## SrAu9Sn2 [#166]
ML-r2SCAN meta-GGA results
bulk modulus B: 101 GPa

## LiGaTiSiO6 [#2]
ML-r2SCAN meta-GGA results
bulk modulus B: 119 GPa

## HgBaP [P3m1]
ML-r²SCAN+rVV10 results
bulk modulus B: 42.8 GPa

## Ba2ZnSbS5 [Cmc21]
ML-r2SCAN meta-GGA results
bulk modulus B: 42.2 GPa

## ReV3Se6 [#3]
ML-r2SCAN meta-GGA results
bulk modulus B: 59 GPa

## LaNb3Cu4Si11 [Pmm2]
ML-r2SCAN meta-GGA results
bulk modulus B: 141 GPa

## ScWC2 [#227]
ML-r2SCAN meta-GGA results
bulk modulus B: 282 GPa

## ZrBi2 [P21/c]
ML-r²SCAN+rVV10 results
bulk modulus B: 80 GPa

## B2MoBr6 [#148]
ML-r²SCAN+rVV10 results
bulk modulus B: 14.9 GPa

## AuSr2GaS4 [#31]
ML-r2SCAN meta-GGA results
bulk modulus B: 47.6 GPa

## RbTaN2 [#227]
ML-DFT (PBEsol) results
bulk modulus B: 102 GPa

## Li2SrCoO4 [#15]
ML-r²SCAN+U results
bulk modulus B: 81 GPa